Predictions of a model fitted to DFT (not simulated directly)

Compound & Symmetry & Functional & Result \\
\hline
VPd2Pt8 & C2/m, No. 12 & ML-r2SCAN & reflectance (λ = 650 nm) 76.2 % \\
La3Mg2Ga4 & C2/m & ML-r2SCAN & interband part of Im ε(ω) at a photon energy of 1.25 eV 25.3 \\